These calculated values have been blurred a little, so none is exact.

[approximate PBE0] The charge-state transition level (−/3−) referenced to the VBM for La on Hf's site next to Ta on Hf's site in HfO2 (Pca21) is 5.94 eV.
For reference, the approximate PBE0 charge-state transition level (+/0) referenced to the VBM for v_O–Zr_Sc in C-type Sc2O3 is about 4.91 eV.
For a vacancy of Hf next to interstitial H in monoclinic HfO2 (P21/c) (remark: the host may rearrange around v_Hf–H_i(0)), the charge-state transition level (0/−) referenced to the VBM at the approximate r2SCAN meta-GGA level of theory is about 0.55 eV.
If you need the charge-state transition level (2+/0) referenced to the VBM for N_O–N_O in beta-Ga2O3 (C2/m, No. 12), approximate PBE0 gives 1.73 eV.
Entry for v_O–v_O in orthorhombic HfO2 (Pca21, No. 29): approximate r2SCAN meta-GGA charge-state transition level (2−/4−) referenced to the VBM = about 4.73 eV.
For H_i–v_Si in zinc-blende Si0.5Ge0.5 (F-43m, No. 216, modeled as an ordered alloy), the approximate HSE06 hybrid DFT charge-state transition level (2−/3−) referenced to the VBM is about 1.2 eV.
Turning to N_O–C_O in monoclinic ordered Hf0.5Zr0.5O2 (Pc, No. 7, modeled as an ordered alloy) (remark: the host may rearrange around C_O–N_O(+7); C_O–N_O(+7) may not be converged; C_O–N_O(+5) may not be converged; a level of C_O–N_O may be missing), the approximate PBE0 charge-state transition level (7+/5+) referenced to the VBM amounts to 0.95 eV.
